Estimated by a model fitted to DFT

Formula; Functional; Remark; Work of separation (WoS) [J/m2]
Im-3m Ir3Ge7(100) on Pm-3m VRh3(100); surrogate r2SCAN+rVV10; -; 3.86
film of trigonal Co2AlSi2(01-11) on ReO3-type ScF3(110); surrogate r2SCAN+rVV10; this method failed a lab check: work of separation; 0.78
film of α-Co2Si(001) on cubic ScSe(100); surrogate r2SCAN+rVV10; -; 2.08
film of tetragonal WSi2(001) on tetragonal Zr9S2(001); surrogate r2SCAN+rVV10; -; 4.21
film of cubic LuPd(100) on orthorhombic CsS(011); surrogate r2SCAN+rVV10; this method failed a lab check: work of separation; 1.86
film of monoclinic Sr2Ru3O10(10-1) on cubic Fe(100); surrogate r2SCAN+rVV10; -; 4
film of cubic NbRuSb(110) on tetragonal ScVO4(100); surrogate r2SCAN+rVV10; -; 1.54
film of monoclinic MoO2(010) on cubic CaS(100); surrogate r2SCAN+rVV10; this method failed a lab check: work of separation; 0.59